Surrogate-model predictions

{"formula": "SnS2(0001)/CuSbS2(001) junction", "xc": "ML-estimated r2SCAN+rVV10", "W_sep [J/m2]": 0.4}